Approximate values: calculated results with some random noise added.

The approximate DFT-r2SCAN result for the 3D migration energy E_m (upper bound) of diffusion of interstitial iron in zircon-type HfO4Si (No. 141, neutral charge state, unpaired electrons: 2) is 2.8 eV.
According to approximate DFT-r2SCAN, the (0 1 0) in-plane migration barrier (upper bound) for Ti migration by the vacancy mechanism in HfO2 (Pca21, polar orthorhombic, on Hf's site, paired with a vacancy of Hf, charge -4) equals about 2.8 eV.
Estimated 3D migration energy E_m (upper bound) for diffusion of interstitial silver in GaN (1+ charge state) (approximate DFT-r2SCAN): 1.24 eV.
For a system consisting of In migration by the vacancy mechanism in ZrO2 (P21/c, monoclinic, on Zr's site, paired with a vacancy of Zr, charge -5) (remark: The guest and the vacancy have formal charges of one sign, so they may repel, and be kept together only by the definition), the approximate DFT-r2SCAN (1 0 0) in-plane migration barrier (upper bound) is 2.98 eV.
The 3D migration energy E_m (upper bound) obtained with approximate DFT-r2SCAN for Mn migration by the interstitial mechanism in AlN (P63mc, wurtzite, charge +1) (remark: The lowest form's or the saddle's largest moves, in the smaller cell and then in HSE06, add up to over 0.8 Å, so HSE06's value is less sure; At the highest saddle the closed shell isn't the lowest electronic state; If the spin changes on the way, to 4 unpaired electrons, the barrier in r2SCAN could be as low as 0.92 eV; If the spin changes on the way, to 4 unpaired electrons, the barrier in HSE06 could be as low as 0.72 eV; If the spin changes on the way, to 2 unpaired electrons, the barrier in r2SCAN in the smaller cell could be as low as 1.69 eV) is 4.04 eV.
Next is Pt migration by the interstitial mechanism in ZrSiO4 (I41/amd, zircon-type, charge +2), where approximate DFT-r2SCAN puts the 3D migration energy E_m (upper bound) at 2.73 eV.
Based on approximate DFT-r2SCAN, the 3D migration energy E_m (upper bound) for Fe migration by the interstitial mechanism in Al2O3 (C2/m, θ-phase, charge +3, unpaired electrons: 5) is estimated at about 1.42 eV.
With approximate DFT-r2SCAN, the 3D migration energy E_m (upper bound) for diffusion of interstitial nickel in hexagonal La2O3 (No. 164, neutral charge state) is about 0.61 eV.
In this work, the 3D migration energy E_m (upper bound) for Cu migration by the interstitial mechanism in SnO2 (P42/mnm, rutile, charge +1) at the approximate DFT-r2SCAN level is 1.25 eV.
The entry for diffusion of interstitial gold in θ-Al2O3 (No. 12, 1+ charge state) records the approximate DFT-r2SCAN 3D migration energy E_m (upper bound) as 3.42 eV.
